Estimates for ideal, clean interfaces

Q: What does surrogate r2SCAN+rVV10 give for Fm-3m Cu(111)/Pnma SrCaSn(001) (remark: this method failed a lab check: work of separation)?
A: The work per unit area to separate the interface into two free surfaces is 1.74 J/m^2.

Q: What does surrogate r2SCAN+rVV10 give for Pnma BaBr2(100)/I4/mmm OsAl2(001)?
A: The work per unit area to separate the interface into two free surfaces is 0.47 J/m^2.

Task: estimate the surrogate r2SCAN+rVV10 result for P-3m1 ZrS2(0001) on I-42d AgGaTe2(101).
Answer: work per unit area to separate the interface into two free surfaces 0.22 J/m^2

Task: estimate the surrogate r2SCAN+rVV10 result for Fm-3m Ir(111) on P4/mmm Ca3BN3(110) (remark: this method failed a lab check: work of separation).
Answer: work per unit area to separate the interface into two free surfaces 1.96 J/m^2

Task: estimate the surrogate r2SCAN+rVV10 result for Fm-3m LaMg3(100)/P42/nmc HfO2(100) (remark: this method failed a lab check: work of separation).
Answer: work per unit area to separate the interface into two free surfaces 1.68 J/m^2

Q: What does surrogate r2SCAN+rVV10 give for Li(110) on Nb2C(01−12) (anti-CdI2 structure) (remark: this method has passed no lab check, and failed one on pairs that react)?
A: The reversible work per unit area to separate the interface into two free surfaces is 1.96 J/m^2.

Q: What does surrogate r2SCAN+rVV10 give for R-3m HgIn(01-12)/P63/mmc Mo2GaC(10-10)?
A: The work per unit area to separate the interface into two free surfaces is 1.51 J/m^2.

Q: What does surrogate r2SCAN+rVV10 give for K(110)/NiSi2(110) (fluorite type) (remark: this method has passed no lab check, and failed one on pairs that react)?
A: The reversible work per unit area to separate the interface into two free surfaces is 1.15 J/m^2.

Q: What does surrogate r2SCAN+rVV10 give for P42/n Zr3Si(100)/Pm-3m Rb3AuO(100) (remark: this method failed a lab check: work of separation)?
A: The work per unit area to separate the interface into two free surfaces is 1.87 J/m^2.

Task: estimate the surrogate r2SCAN+rVV10 result for Pm-3m LaPd3(100)/Fm-3m Pt(100).
Answer: work per unit area to separate the interface into two free surfaces 3.97 J/m^2

Task: estimate the surrogate r2SCAN+rVV10 result for P63/mmc Ru(0001)/Pm-3m SrHg(100).
Answer: work per unit area to separate the interface into two free surfaces 2.46 J/m^2

Task: estimate the surrogate r2SCAN+rVV10 result for Fm-3m ThSe(100)/P-3m1 Ta2C(10-10).
Answer: work per unit area to separate the interface into two free surfaces 3.26 J/m^2